Predictions of a model fitted to DFT (not first-principles results):

| Compound | Space group | Theory | Result |
|---|---|---|---|
| CaTi₃Sb₂ | #107 | ML-r2SCAN meta-GGA | spectral reflectance R(λ) at 633 nm 43.0 % |
| AlCrSe₃ | #159 | ML-r²SCAN+rVV10 | energetic preference for ferromagnetism over the lowest-lying alternative ordering 2 meV per magnetic atom |